Surrogate-model predictions

## diamond cubic Si, defect pair of the Mn interstitial and the vanadium interstitial
ML-predicted HSE results
association energy (positive means attraction) for Mn_i[+1] + vanadium_i[+1] ⇌ (Mn_i–vanadium_i)[+2]: 0.64 eV

## GeO2 (No. 152), Sb_i migration, α-quartz, singly positive
ML-predicted r²SCAN results
migration barrier: 0.89 eV